Estimates for ideal, clean interfaces

Pm-3m PrB6(111)/R3m MoS2(0001); ML-estimated r²SCAN+rVV10 (remark: this method failed a lab check: work of separation); interfacial work of separation 0.42 J/m²
Pbam Ca2SnO4(010)/Cmcm AgCuS(010); ML-estimated r²SCAN+rVV10; interfacial work of separation 0.79 J/m²